crystal  space group  theory  result
Sr2AuRh3Ga4  P-4m2  ML-DFT-r2SCAN  resistivity times mean free path along worst axis 27.5 ×10⁻¹⁶ Ω m²
BaSr3Ti4O12  Pm  ML-DFT-r2SCAN  electron polaron binding 188 meV